## orthorhombic AsCl<sub>2</sub>F [Pnma]
ML-HSE06+D3 results
predicted band gap: 5.23 eV

## monoclinic RaKF<sub>4</sub> [C2/c]
ML-HSE06 results
predicted band gap: 2.55 eV